Neural-network predictions for real and hypothetical materials

- Ga0.875In0.125As/GaAs0.125P0.625Sb0.25 interface on a (001) AlP substrate: ML-HSE06 + spin-orbit coupling (remark: this method failed a lab check) conduction band offset ΔE_c (positive if lower in In0.125Ga0.875As) 0.1 eV
- Yb2Ga11Pd3Pt3 (I212121, No. 24): ML-r²SCAN predicted VBM–CBM gap 0.0 eV